At the ML-DFT-r2SCAN level, Mo₃FeS₆ in #182 shows a maximum spin moment within an atomic sphere of 3.4 μ_B.
According to ML-r2SCAN+U, PoCrSbO₆ in #102 has a maximum spin moment within an atomic sphere of 2.5 μ_B.
At the ML-DFT-r2SCAN level, manganese in #63 shows a maximum spin moment within an atomic sphere of 3.8 μ_B.
According to ML-r2SCAN+U, Np₃AcTl₂Se₁₂ in #12 has a maximum spin moment within an atomic sphere of 3.1 μ_B.
At the ML-DFT-r2SCAN level, CuIn₃Ti₉Hf₃O₂ in #164 shows a maximum spin moment within an atomic sphere of 0.5 μ_B.
At the ML-r2SCAN+U level, Fe3(O2)4(SbO4)2 in C2/m shows a maximum spin moment within an atomic sphere of 3.6 μ_B.
At the ML-DFT-r2SCAN level, In3Fe3Rh34W2 in Pm-3n shows a maximum spin moment within an atomic sphere of 3.5 μ_B.
According to ML-r2SCAN+U, MnH₂Se₂O₈ in #14 has a maximum spin moment within an atomic sphere of 4.2 μ_B.
According to ML-r2SCAN+U, NiCu₃Mg₈O₁₂ in #2 has a maximum spin moment within an atomic sphere of 1.7 μ_B.
According to ML-DFT-r2SCAN, Mn₂S₃Zn in #227 has a maximum spin moment within an atomic sphere of 4.3 μ_B.
According to ML-DFT-r2SCAN, Ga₂ZnMo₄Mn in #123 has a maximum spin moment within an atomic sphere of 3.0 μ_B.
According to ML-DFT-r2SCAN, PtIrU₂Zr in #38 has a maximum spin moment within an atomic sphere of 2.0 μ_B.
At the ML-DFT-r2SCAN level, Co₂Y₂GeC in #71 shows a maximum spin moment within an atomic sphere of 0.8 μ_B.
At the ML-r2SCAN+U+rVV10 level, Ba2MnTc2Br3Cl9 in Pm shows a maximum spin moment within an atomic sphere of 4.4 μ_B.
According to ML-DFT-r2SCAN, Ni₃La₂Ge in #166 has a maximum spin moment within an atomic sphere of 0.3 μ_B.
At the ML-DFT-r2SCAN level, MoSc₆As₂ in #189 shows a maximum spin moment within an atomic sphere of 0.3 μ_B.
According to ML-DFT-r2SCAN, Ba2LaMn2Si2C3 in P21/m has a maximum spin moment within an atomic sphere of 2.3 μ_B.
According to ML-DFT-r2SCAN, Pt₃Zn₂MnBa₆O₂₄ in #65 has a maximum spin moment within an atomic sphere of 2.1 μ_B.
At the ML-DFT-r2SCAN level, Li2V4O11 in C2/m shows a maximum spin moment within an atomic sphere of 0.7 μ_B.
According to ML-r2SCAN+U, Co₂InMg₃₀CaKO₃₅ in #9 has a maximum spin moment within an atomic sphere of 2.5 μ_B.
At the ML-DFT-r2SCAN level, TiMnRuSn in I-4m2 shows a maximum spin moment within an atomic sphere of 3.8 μ_B.
At the ML-r2SCAN+rVV10 level, Cu2TcI6 in R-3 shows a maximum spin moment within an atomic sphere of 2.3 μ_B.
According to ML-DFT-r2SCAN, Zn₃Ru₂Hf₂ in #12 has a maximum spin moment within an atomic sphere of 0.3 μ_B.
At the ML-DFT-r2SCAN level, Ni₁₂CuAl₃Mn₃Zr₃ in #164 shows a maximum spin moment within an atomic sphere of 3.6 μ_B.